ML estimates for real and hypothetical materials.

Ho2NiB4O10 (space group P21/c) was studied in ML-r2SCAN+U and HSE06, where its low-frequency dielectric constant equals 9.8.

Within ML-r2SCAN, Sn₂InNb₂O₈F₅ (space group Pna2₁) is found to have a low-frequency dielectric constant of 14.9.

Pr₅Sr₃Li₃O₁₂ (space group Pm) was studied in ML-HSE06, where its low-frequency dielectric constant equals 23.1.

Within ML-r2SCAN, NaZr₂As₃O₁₂ (space group Pc) is found to have a low-frequency dielectric constant of 9.9.